Q: What does ML-r2SCAN+rVV10 with HSE06 band edges give for TaN(10-10) (P-6m2)/ZrO2(001) (P4_2/nmc) (remark: this method failed a lab check)?
A: The electron Schottky barrier is 2.0 eV.

Task: estimate the ML-r2SCAN with HSE06's shift result for amorphous Hf67Zr24La9 oxide (remark: a learned potential made the glass; this method failed a lab check).
Answer: predicted Tauc bandgap E_g 5.3 eV

Task: estimate the ML-HSE06 result for AgF3 (silver fluoride) (No. 154).
Answer: predicted bandgap 1.9 eV

Q: What does ML-r2SCAN with HSE06's shift give for amorphous N52B25Hf17Zr6 oxide (remark: a learned potential made the glass; this method failed a lab check)?
A: The predicted Tauc bandgap E_g is 4.5 eV.

Q: What does ML-r2SCAN+rVV10 give for In4Hg4Te5S5 (No. 11)?
A: The predicted bandgap is 0.4 eV.

Q: What does ML-r2SCAN give for a neutral Fe vacancy in FeAl2 (Fm-3m) (Fe-rich)?
A: The formation energy is 1.1 eV.

Task: estimate the ML-r2SCAN+rVV10 result for a-P-Se-Te (25 at.% Se and 22 at.% Te, balance P) (remark: a learned potential made the glass).
Answer: mass density 4.0 g cm⁻³

Task: estimate the ML-DD-RSH-CAM result for O on In's site in TlInGa6O12 (P1) (remark: further charges may be stable).
Answer: (+1/0) level relative to the valence band maximum 2.2 eV